| crystal | symmetry | system | method | remark | result |
|---|---|---|---|---|---|
| amorphous W64N36 at 2.236 g/cm³ | - | - | ML-r²SCAN+rVV10 | a learned potential made the glass | ΔEf 0.09 eV per atom |
| Mg0.1875Cd0.8125S0.875Se0.125/Hg0.0625Mg0.9375S0.8125Te0.1875, pseudomorphic on ZnSe0.5625Te0.4375(001) | - | - | ML-HSE06 with spin–orbit coupling | this method failed a lab check | band offset VBM(Mg0.1875Cd0.8125S0.875Se0.125) − VBM(Hg0.0625Mg0.9375S0.8125Te0.1875) -0.22 eV |
| FeGePbO3 | P-1 | carriers: holes | ML-HSE06 with spin-orbit coupling where it matters, averaged at 300 K, over all directions | - | average hole effective mass (HSE06) 5.6 m₀ |
| Sc4Be3Nb2N8 | P1 | - | ML-r²SCAN | - | modulus of rigidity 178 GPa |
| glassy Si21.3Zr9.5Al3O66.2 | - | - | ML-r²SCAN with HSE06's shift | a learned potential made the glass; this method failed a lab check | predicted Tauc band gap 5.83 eV |
| In0.5Al0.25Ga0.25As/In0.75Al0.25As0.125P0.875, pseudomorphic on InP(001) | - | - | ML-HSE06 with spin–orbit coupling | this method failed a lab check | band offset CBM(In0.75Al0.25As0.125P0.875) − CBM(In0.5Al0.25Ga0.25As) 0.32 eV |
| Ge | P6_3/mmc, No. 194 | substitutional B atom | ML-HSE06 | further charges may be stable | (0/-1) charge transition level above the VBM 0.02 eV |
| Be2Fe contact on 4H-SiC(000-1) | - | - | ML-r²SCAN with HSE06 band edges | this method failed a lab check | ΦBn 1.37 eV |
| iron aluminum oxide (FeAl7O12) | P-1, No. 2 | N incorporated on the O sublattice | ML-r²SCAN with HSE06 band edges | further charges may be stable | (+1/0) charge transition level above the VBM 1.04 eV |
| monolayer MoSSe (S side down) on As(01-12) | - | - | ML-r²SCAN+rVV10 | - | rigid work of separation 0.39 J m⁻² |
| strontium molybdenum nitride (Sr3MoN4) | Pmn2_1, No. 31 | - | ML-r²SCAN | - | hole effective mass mh* 2.61 m₀ |
| NbTe3F | C2/c | temperature: 300 | ML-r²SCAN+rVV10 | - | κL (avg., isotopically pure, 300 K, r2SCAN-BTE) 3.4 W/mK |
| Ca6Sb2AsP | P2_1/c, No. 14 | C incorporated on the Sb sublattice | ML-DD-RSH-CAM | further charges may be stable | (0/-1) charge transition level above the VBM 1.24 eV |
| barium aluminum oxide (BaAlO3) | R-3, No. 148 | vacancy-mediated Ba self-diffusion, ion charge: 2, path: the easiest | ML-HSE06 on a learned potential's paths | - | Em 1.28 eV |
| MgPdTeO6 | P-31c | - | ML-r²SCAN | - | high-frequency relative permittivity 5.09 |
| glassy zirconium-tantalum-selenium (21 at.% Zr, 6 at.% Ta and 73 at.% Se) | - | - | ML-r²SCAN+rVV10 | a learned potential made the glass | ρ 5.24 g/cc |
| CsSc3Pt2Sn intermetallic | I4/mmm, No. 139 | (001) face | ML-r²SCAN | - | surface energy 0.08 J m⁻² |
| ZnCr2TeW2O16 | P2_1, No. 4 | - | ML-r²SCAN | - | predicted E_gap 2.52 eV |
| film of tetragonal Nb3B2(111) on cubic BN(110) | - | - | ML-r²SCAN+rVV10 | this method failed a lab check | work of separation per unit area 2.33 J m⁻² |
| Cu6I5Ge (11-20) | P3m1, No. 156 | - | ML-r²SCAN+rVV10 | - | surface energy 0.23 J m⁻² |
| barium strontium plutonium oxide (BaSrPuO6) | P312, No. 149 | absolute temperature 300 K | ML-r²SCAN | - | lattice thermal conductivity κ_pure of isotopically pure material 2.06 W/mK |
| Al0.8125Ga0.1875As0.125P0.875/ZnxCd1−xSe (x = 0.9375), pseudomorphic on AlP(110) | - | - | ML-HSE06 with spin–orbit coupling | this method failed a lab check | band offset CBM(Zn0.9375Cd0.0625Se) − CBM(Al0.8125Ga0.1875As0.125P0.875) 0.15 eV |
| MnCa2Sr2GeSe6 | P1, No. 1 | - | ML-HSE06 | - | high-frequency relative permittivity 6.07 |
| CuSe2 contact on α-Ga2O3(0001) | - | - | ML-r²SCAN | - | γ_int 1.17 J m⁻² |
| film of Ta3In on a-SiO2 | - | - | ML-r²SCAN | a learned potential made the glass | unrelaxed work of adhesion 0.70 J m⁻² |
| InAs1−xPx (x = 0.1875)/In0.5Al0.5As0.625Sb0.375, pseudomorphic on In0.75Al0.25As(001) | - | - | ML-HSE06 with spin–orbit coupling | this method failed a lab check | band offset VBM(InAs0.8125P0.1875) − VBM(In0.5Al0.5As0.625Sb0.375) -0.18 eV |
| La2Nb3AgGePt12 | P3m1, No. 156 | - | ML-r²SCAN | - | ωp 2.54 eV |
| rubidium sodium rhodium hydride (Rb2NaRhH6) | P-3m1, No. 164 | - | ML-r²SCAN | - | modulus of rigidity 9.4 GPa |
| strontium hafnium tantalum oxide (SrHfTa2O6) | Pmmm, No. 47 | - | ML-r²SCAN | - | predicted E_gap 0.00 eV |
| amorphous Ti50Co32Ta10Si8 | - | - | ML-r²SCAN | a learned potential made the glass | ρ 7.24 g/cc |
| cesium potassium neptunium telluride (Cs3KNp2Te6) | C2/m, No. 12 | - | ML-r²SCAN+rVV10 | - | modulus of rigidity 11.8 GPa |
| Sr2PoTe | P4/nmm, No. 129 | - | ML-r²SCAN | - | high-frequency relative permittivity 5.74 |